{"compound": "ScPt2Sn", "space_group": "P63/mmc", "method": "ML-r²SCAN", "formation energy from the elements [eV atom⁻¹]": -1.03}
{"compound": "TaVFe12B11", "space_group": "Cmcm", "method": "ML-PBEsol", "estimated Eg [eV]": 0.00}
{"compound": "Ca3P5H21C12O16", "space_group": "P2/m", "system": "calculated at 300 K", "method": "ML-r²SCAN+rVV10", "monoisotopic lattice thermal conductivity [W/(m·K)]": 1.81}
{"compound": "SrLuAgS3", "space_group": "C2/m", "method": "ML-r²SCAN", "valence-band hole effective mass [m_e]": 0.61}
{"compound": "LaO0.409N0.727 glass", "method": "ML-r²SCAN+rVV10", "remark": "a learned potential made the glass", "density [g/cm3]": 6.05}
{"compound": "49.3Bi2O3-41.8MgO-9SiO2 glass (mol%)", "method": "ML-r²SCAN with HSE06's shift", "remark": "a learned potential made the glass; this method failed a lab check", "estimated E_Tauc [eV]": 3.23}
{"compound": "TiTa3", "space_group": "I4/mmm", "method": "ML-r²SCAN", "ρ(300 K) [μΩ·cm]": 41.2}
{"compound": "Ba3Rh2In4", "space_group": "C2/m", "system": "neutral Rh vacancy, Rh-rich", "method": "ML-r²SCAN", "energy of formation [eV]": 0.89}